amorphous W23Se65S12
functional: ML-r²SCAN+rVV10
remark: a learned potential made the glass
elastic modulus: 28 GPa

Na<sub>16</sub>Si<sub>62</sub>Ti<sub>13</sub>W<sub>9</sub> glass
functional: ML-DFT (r2SCAN)
remark: a learned potential made the glass; the modulus is about 15% above a fully relaxed glass's
elastic modulus: 84 GPa

amorphous Ge21As14Se60S5
functional: ML-r²SCAN+rVV10
remark: a learned potential made the glass
elastic modulus: 14 GPa

amorphous Ge31S51Te18
functional: ML-r²SCAN+rVV10
remark: a learned potential made the glass
elastic modulus: 18 GPa

amorphous Sn72P28 oxide
functional: ML-r²SCAN+rVV10
remark: a learned potential made the glass
elastic modulus: 91 GPa

Al<sub>37</sub>H<sub>9</sub>Ti<sub>54</sub> glass (2.538 g/cc)
functional: ML-r²SCAN+rVV10
remark: a learned potential made the glass
elastic modulus: 136 GPa

La<sub>0.67</sub>Si<sub>0.33</sub>O<sub>1.665</sub> glass
functional: ML-r²SCAN+rVV10
remark: a learned potential made the glass
elastic modulus: 78 GPa

La<sub>0.43</sub>Hf<sub>0.35</sub>Ga<sub>0.22</sub>O<sub>x</sub>N<sub>y</sub> glass (N/(N+O) = 0.17)
functional: ML-r²SCAN+rVV10
remark: a learned potential made the glass
elastic modulus: 100 GPa

amorphous Si40N35H18C7 at 2.717 g/cm³
functional: ML-r²SCAN+rVV10
remark: a learned potential made the glass
elastic modulus: 209 GPa

amorphous Si41Pt32Al27 oxynitride with 16% N
functional: ML-r²SCAN+rVV10
remark: a learned potential made the glass
elastic modulus: 97 GPa

Si<sub>0.8</sub>P<sub>0.2</sub>O<sub>x</sub>N<sub>y</sub> glass (N/(N+O) = 0.42)
functional: ML-r²SCAN+rVV10
remark: a learned potential made the glass
elastic modulus: 133 GPa

amorphous Zr43Ta37Hf20 oxide
functional: ML-r²SCAN+rVV10
remark: a learned potential made the glass
elastic modulus: 122 GPa

glassy Mo<sub>16</sub>Si<sub>6</sub>Zr<sub>78</sub>
functional: ML-DFT (r2SCAN)
remark: a learned potential made the glass; the modulus is about 15% above a fully relaxed glass's
elastic modulus: 78 GPa

Nb<sub>0.48</sub>Bi<sub>0.35</sub>Ti<sub>0.17</sub>O<sub>2.065</sub> glass
functional: ML-r²SCAN+rVV10
remark: a learned potential made the glass
elastic modulus: 68 GPa

Co<sub>62</sub>P<sub>9</sub>Te<sub>29</sub> glass
functional: ML-DFT (r2SCAN)
remark: a learned potential made the glass; the modulus is about 15% above a fully relaxed glass's
elastic modulus: 68 GPa

Ge<sub>0.72</sub>Si<sub>0.28</sub>O<sub>2</sub> glass
functional: ML-r²SCAN+rVV10
remark: a learned potential made the glass
elastic modulus: 49 GPa

amorphous Si67Y17Hf16 oxide
functional: ML-r²SCAN+rVV10
remark: a learned potential made the glass
elastic modulus: 80 GPa

amorphous W53Ti47 at 2.501 g/cm³
functional: ML-r²SCAN+rVV10
remark: a learned potential made the glass
elastic modulus: 165 GPa

amorphous Bi56N44 oxide
functional: ML-r²SCAN+rVV10
remark: a learned potential made the glass
elastic modulus: 41 GPa

amorphous Al62Li32Fe6 oxide
functional: ML-r²SCAN+rVV10
remark: a learned potential made the glass
elastic modulus: 119 GPa

Y<sub>0.47</sub>Mg<sub>0.34</sub>La<sub>0.13</sub>Ga<sub>0.06</sub>O<sub>1.33</sub> glass
functional: ML-r²SCAN+rVV10
remark: a learned potential made the glass
elastic modulus: 107 GPa

Hf<sub>0.56</sub>Sr<sub>0.37</sub>Zr<sub>0.07</sub>O<sub>1.63</sub> glass
functional: ML-r²SCAN+rVV10
remark: a learned potential made the glass
elastic modulus: 98 GPa

amorphous Bi46Ga10Se33S11
functional: ML-r²SCAN+rVV10
remark: a learned potential made the glass
elastic modulus: 27 GPa

Si–N–H glass (28 at.% Si, 44 at.% N and 28 at.% H, 2.270 g/cc)
functional: ML-r²SCAN+rVV10
remark: a learned potential made the glass
elastic modulus: 125 GPa

Ga<sub>0.67</sub>Ta<sub>0.33</sub>O<sub>x</sub>N<sub>y</sub> glass (N/(N+O) = 0.3)
functional: ML-r²SCAN+rVV10
remark: a learned potential made the glass
elastic modulus: 115 GPa

amorphous Ta48Al38Hf14 oxide
functional: ML-r²SCAN+rVV10
remark: a learned potential made the glass
elastic modulus: 114 GPa

B<sub>0.47</sub>Al<sub>0.47</sub>Mg<sub>0.06</sub>O<sub>1.47</sub> glass
functional: ML-r²SCAN+rVV10
remark: a learned potential made the glass
elastic modulus: 89 GPa

amorphous B65Al24Ta11 oxide
functional: ML-r²SCAN+rVV10
remark: a learned potential made the glass
elastic modulus: 51 GPa

B<sub>0.52</sub>Si<sub>0.48</sub>O<sub>x</sub>N<sub>y</sub> glass (N/(N+O) = 0.22)
functional: ML-r²SCAN+rVV10
remark: a learned potential made the glass
elastic modulus: 62 GPa

amorphous La62Hf38 oxide
functional: ML-r²SCAN+rVV10
remark: a learned potential made the glass
elastic modulus: 96 GPa

As<sub>12</sub>S<sub>24</sub>Se<sub>64</sub> glass
functional: ML-r²SCAN+rVV10
remark: a learned potential made the glass
elastic modulus: 11 GPa

Zn<sub>0.49</sub>Sn<sub>0.41</sub>Ta<sub>0.1</sub>O<sub>1.56</sub> glass
functional: ML-r²SCAN+rVV10
remark: a learned potential made the glass
elastic modulus: 113 GPa